Learned estimates of DFT results for materials that may not exist (not simulated directly):

With ML-r2SCAN, we obtain for GaZn2Co2 (#164) an elastic constant (C44) of 47.5 GPa.

Calculations on rhombohedral Bi2Te2S(0001) on a cubic RuSi(100) substrate with ML-r²SCAN+rVV10 yield an interface dipole of -0.12 eV.

With ML-r2SCAN, we obtain for CaSr2BN3 (#123) a hole polaron binding of 147 meV.

With ML-r2SCAN, we obtain for Be3Y6B6TeO9 (#36) an elastic constant (C13) of 64 GPa.

Calculations on Fe9Pt7 (C2/m) with ML-r2SCAN yield an interband ε2 (1 eV) of 34.0.

With ML-r2SCAN, we obtain for Zr2Si2Te3WO16 (I-42m) a largest clamped film e31f of 0.92 C/m².

With ML-r2SCAN, we obtain for Ca3Se4S2 (P21/c) a mean sound speed of 2.91 km/s.

Calculations on Ga(010)/orthorhombic perovskite-type LaScO3(010) with ML-r²SCAN+rVV10 (remark: this method failed a lab check) yield a work of adhesion (at most twice the metal's surface energy) of 1.34 J/m².

Calculations on Fr2NaI3 (Immm) with ML-r²SCAN shifted to the HSE06 gap+SOC yield a Abbe number of 23.8.

Calculations on Zr3Ca5 (#98) with ML-r2SCAN yield a unscreened plasma energy of free electrons of 1.71 eV.

Calculations on the rubidium self-interstitial (Rb_i) in VRbN2 (#15) with ML-HSE06 (remark: further charges may be stable) yield a transition level below conduction band (0/-1) of 0.01 eV.

Calculations on Sm2O (#162) with ML-r2SCAN yield a Poisson ratio of 0.286.

With ML-r2SCAN, we obtain for Pd8SiSb2 (#71) a plasmonic quality −ε1/ε2 at 633 nm of 0.33.

Calculations on HgRhMg5 (#123) with ML-r2SCAN yield a colour CIELAB (L*) of 85.4.

With ML-r2SCAN, we obtain for Ag6Cu9Fe5Mg20 (#10) an elastic constant (C11) of 126 GPa.

With ML-PBEsol, we obtain for Ru7Ce4Ge6 (#229) a states at Fermi level of 1.01 per eV per atom.